To the reader: each result here is what a machine-learned model estimates the named functional would give, not a calculation or measurement. Some random noise has been added.

The ML-HSE06 value of the binding energy E<sub>b</sub> for neutral pair from neutral constituents (positive if bound) for a Cr–Cu defect pair (Cr<sub>Hf</sub>–Cu<sub>Hf</sub>) in monoclinic HfO<sub>2</sub> is 1.39 eV.
If you need the binding energy (positive if they attract) (between neutral defects) for the complex formed by H incorporated on the P sublattice and Au in an interstitial position (H_{P}–Au_{i}) in ZB InP, ML-HSE06 gives about 1.9 eV.
We report the ML-HSE06 interstitial trapping energy for the defect in diamond-cubic Ge (Fd3̄m) made by adding the W_i defect to a vacancy decorated with three Sb on adjacent substitutional sites (remark: all defects neutral) as 1.8 eV.
For the binding energy (positive if they attract) (between neutral defects) for O on F's site next to O on F's site in CaF2 (Fm-3m), the ML-HSE06 value is 1.1 eV.
The interfacial segregation energy obtained with ML-r²SCAN for the S_i defect at the plane of contact between erbium bismuthide and silicon (111) (remark: an idealized interface) is about -3.6 eV.
The ML-HSE06 functional places the stepwise interstitial binding energy for an extra chlorine atom between lattice sites held at a single SbV defect in diamond cubic silicon (Fd-3m) (remark: all defects neutral) at about 3.7 eV.
Here the dopant segregation energy (best interface site relative to the semiconductor interior, negative if the interface is preferred) for the TiIr₃ (relaxed from COD 1523588)/silicon (100) interface with a single palladium interstitial (remark: an idealized interface) is given by ML-r²SCAN as -1.0 eV.
